These calculated values have been blurred a little, so none is exact

## HfO2 (Pca21), nearest-neighbor pair of a Ta_Hf substitution and a C_O substitution
approximate HSE06 results
binding energy of the pair in charge state -3: 0.6 eV

## 4H-SiC, 1NN complex of substitutional B on the Si site with the C_Si substitutional defect
approximate HSE06 results
thermodynamic 0/-1 level above the valence band: 0.88 eV

## silicon, Se on Si's site next to Zn on Si's site
approximate HSE06 results
pair binding energy for a Fermi level at the conduction band's bottom: 1.62 eV

## alpha-Al2O3 (R-3c), N at an O site paired with a vacant Al site
approximate HSE06 results
remark: N_O–v_Al can rearrange into a lower defect; v_Al can rearrange into a lower defect
energy lowering upon pairing, N_O(0) + v_Al(-3) → N_O–v_Al(-3): 0.01 eV

## wurtzite GaN, 1NN complex of substitutional Sc on the Ga site with an empty Ga lattice site
approximate HSE06 results
remark: Sc_Ga–v_Ga can rearrange into a lower defect
energy gain upon Sc_Ga(0) + v_Ga(-2) → Sc_Ga–v_Ga(-2): 0.18 eV

## monoclinic ZrO2, O-site F with an adjacent O vacancy [+1]
approximate HSE06 results
energy barrier for diffusion (excluding formation) (within the (1 0 0) plane): 2.81 eV

## HfZrO4 (Pc), La substituting for Zr paired with a N_O substitution, an ordered alloy
approximate HSE06 results
binding energy of the pair in charge state +2: 0.8 eV